These calculated values have been blurred a little, so none is exact

Formula & Space group & Case & Method & Remark & Result \\
\hline
m-ZrO$_{2}$ & - & pair made of Si replacing Zr and Ta replacing Zr & approximate hybrid DFT (HSE06) & some electrons of Si_Zr–Ta_Zr(-2) may be the host's own & double acceptor level (-2/-1) above E$_{v}$ 5.12 eV \\
anatase (TiO$_{2}$) & - & pair made of N replacing O and an interstitial H atom & approximate hybrid DFT (HSE06) & - & complex binding energy (neutral pair from neutral constituents, isolated defects minus complex) 2.46 eV \\
m-HfO$_{2}$ & - & pair made of Nb replacing Hf and S replacing O & approximate hybrid DFT (HSE06) & Nb_Hf–S_O(+7) may not be converged; a level of Nb_Hf–S_O may be missing & transition level (+5/+7) below E$_{c}$ 4.8 eV \\
bixbyite In2O3 & Ia-3 & F on O's site next to Mg on In's site & approximate hybrid DFT (HSE06) & - & complex binding energy (neutral pair from neutral constituents, isolated defects minus complex) 2.63 eV \\
diamond cubic Si & - & pair made of substitutional Sb and substitutional Te & approximate hybrid DFT (HSE06) & - & donor level (0/+1) above E$_{v}$ 1.26 eV \\
beta-Ga$_{2}$O$_{3}$ & - & pair made of In replacing Ga and interstitial O & approximate hybrid DFT (HSE06) & - & complex binding energy (In$_{\mathrm{Ga}}^{0}$ + O$_{\mathrm{i}}^{0}$ -> (In$_{\mathrm{Ga}}$-O$_{\mathrm{i}}$)$^{0}$, isolated defects minus complex) 0.14 eV \\
cubic Sc$_{2}$O$_{3}$ & Ia$\bar{3}$ & pair made of N replacing O and N replacing O & approximate hybrid DFT (HSE06) & - & complex binding energy (N$_{\mathrm{O}}^{-1}$ + N$_{\mathrm{O}}^{-1}$ -> (N$_{\mathrm{O}}$-N$_{\mathrm{O}}$)$^{-2}$, isolated defects minus complex) -0.16 eV \\
SiC & F-43m & K migration by the interstitial mechanism, 3C, charge +1, unpaired electrons: 2 & approximate hybrid DFT (HSE06) & If the spin changes on the way, to 0 unpaired electrons, the barrier in r2SCAN could be as low as 1.42 eV; If the spin changes on the way, to 0 unpaired electrons, the barrier in HSE06 could be as low as 1.24 eV & energy barrier for three-dimensional migration 1.59 eV \\
alpha-quartz SiO2 & P3221 & Zr on Si's site next to interstitial F & approximate hybrid DFT (HSE06) & Zr_Si–F_i can rearrange into a lower defect; F_i can rearrange into a lower defect & complex binding energy (Zr$_{\mathrm{Si}}^{0}$ + F$_{\mathrm{i}}^{0}$ -> (Zr$_{\mathrm{Si}}$-F$_{\mathrm{i}}$)$^{0}$, isolated defects minus complex) 0.86 eV \\
wurtzite AlN & P6$_{3}$mc & pair made of B replacing Al and a vacancy on the N sublattice & approximate hybrid DFT (HSE06) & B_Al–v_N can rearrange into a lower defect & complex binding energy (B$_{\mathrm{Al}}^{0}$ + V$_{\mathrm{N}}^{+2}$ -> (B$_{\mathrm{Al}}$-V$_{\mathrm{N}}$)$^{+2}$, isolated defects minus complex) 1.89 eV \\
zincblende GaAs & - & pair made of B replacing Ga and a Ga-on-As antisite & approximate hybrid DFT (HSE06) & B_Ga–Ga_As can rearrange into a lower defect & donor level (0/+1) above E$_{v}$ 0.05 eV \\
LaAlO3 & R-3c & C migration by the interstitial mechanism, rhombohedral, charge +4 & approximate DFT (r2SCAN) & - & energy barrier for migration within the (0 0 1) plane 1.68 eV \\